* monoclinic TiGeO$_{3}$ [P2$_{1}$/m], molybdenum substitutional on titanium (Mo$_\text{Ti}$), in the growth limit that most favours this defect: ML-r2SCAN+rVV10 with HSE06 band edges (remark: further charges may be stable) formation energy for E$_{F}$ in the middle of the band gap 0.54 eV
* amorphous Sr$_{0.5}$Si$_{0.44}$B$_{0.06}$O$_{0.631}$N$_{0.559}$: ML-r2SCAN+rVV10 (remark: a learned potential made the glass) tensile modulus 76 GPa
* amorphous 30.2Nb$_{2}$O$_{5}$-21.4La$_{2}$O$_{3}$-41.3ZrO$_{2}$-7.1Bi$_{2}$O$_{3}$ (mol%): ML-r2SCAN with HSE06's shift (remark: a learned potential made the glass; this method failed a lab check) estimated optical band gap (Tauc) 4.28 eV
* Mg6In2Ag2GeS12 [P21]: ML-r2SCAN bulk modulus K 54 GPa